Predictions of a model fitted to DFT for known or invented materials.

Zn₃Co (1 0 0) surface [P4/mmm]; an ML model of the study of adsorption in HSE06+D4 (starting from r2SCAN's structures); E_ads(H) from HSE06+D4: -0.5 eV
K₆Ge₂O₇ (1 1 0) surface [Cc], from the bulk band edges; ML-hybrid DFT (HSE06); ionization potential (IP): 4.7 eV
Sc3SnNb [C2/m]; ML-DFT (r2SCAN); predicted band gap E_g: 0.0 eV
a-Ge₁₃S₅Se₆₃Te₁₉; ML-r2SCAN with HSE06's shift (remark: a learned potential made the glass; this method failed a lab check); predicted Tauc bandgap E_g: 1.2 eV
fluorite-type NiSi₂ (111) deposited on rhombohedral NaBiO₃ (0001); ML-r2SCAN+rVV10 with HSE06 band edges (remark: this method failed a lab check); electron Schottky barrier: -0.7 eV
Ca4BiTeH18C24N5 [Cmcm], interstitial N, in the growth that favours it most; ML-r2SCAN with HSE06 band edges (remark: further charges may be stable); energy of defect formation with the Fermi level at the gap centre: 2.9 eV
a-HfSiO₄/largely disordered Cd interface, with 2 interfacial O atoms per nm²; ML-DFT (r2SCAN) (remark: a learned potential made the glass; this method failed a lab check); eWF: 4.9 eV
Pb2SeS [R-3m], (10-14) surface; ML-DFT (r2SCAN); ionization potential (IP): 4.6 eV